Crystal, Symmetry, Case, Theory, Remark, Formation energy with Fermi level in mid gap [eV]
tetragonal ordered CaMg0.5Hg0.5S2, "I-42m, #121", "sulfur vacancy (VS), optimal growth conditions for forming the defect", ML-r2SCAN+rVV10 with HSE06 band edges, further charges may be stable, 2.1